Surrogate-model predictions

bixbyite Y2O3, Ge replacing an Y atom paired with Zn replacing an Y atom by surrogate HSE06 -> complex binding energy for total charge -4 -0.27 eV
monoclinic ZrO2, extra Cr atom between lattice sites with one Hf atom in place of a host Zr atom as its nearest neighbour by surrogate HSE06 -> binding energy in the neutral charge state 0.06 eV
silicon, 1NN complex of the Mn_i defect with one Al atom in place of a host Si atom by ML-estimated HSE06 -> binding energy of the neutral pair 1.69 eV
corundum (Al2O3), extra, interstitial K atom beside a Cu atom at an interstitial site by ML-HSE06 -> energy released by the reaction Cu_i(+2) + K_i(+1) → Cu_i–K_i(+3) -0.58 eV